Within ML-HSE06, Hf2Mg6Zn4Ge3O20 (R-3) is found to have a total (electronic + ionic) dielectric constant of 13.